Estimates for ideal, clean interfaces

ML-predicted r2SCAN+rVV10 gives R-3m Y2C(10-14) on P3221 SiO2(10-10) (remark: this method failed a lab check: work of separation) a work of separation W_sep of 2.99 J/m2.
ML-predicted r2SCAN+rVV10 predicts that the YAg (111)/TaB2 (0001) interface has a work of separation W_sep of 3.28 J/m2.
ML-predicted r2SCAN+rVV10 gives Pm-3m LaZn(110) on Pnma CaSc2O4(001) (remark: this method failed a lab check: work of separation) a work of separation W_sep of 1.42 J/m2.
ML-predicted r2SCAN+rVV10 gives Hf(0001) on TaN-ended Ta2N(11−21) (ε-Fe2N structure) (remark: this method has passed no lab check, and failed one on pairs that react) a work of separation W_sep of 4.55 J/m2.
ML-predicted r2SCAN+rVV10 gives the RuGa2 (001)/NiF2 (101) interface a work of separation W_sep of 1.07 J/m2.
ML-predicted r2SCAN+rVV10 gives the FeAs2 (010)/SrCN2 (01-12) interface a work of separation W_sep of 0.35 J/m2.
ML-predicted r2SCAN+rVV10 gives the Ni2Si (101)/NbIr (101) interface a work of separation W_sep of 4.11 J/m2.
ML-predicted r2SCAN+rVV10 predicts that the CaBr2 (010)/InGaO3 (0001) interface has a work of separation W_sep of 0.63 J/m2.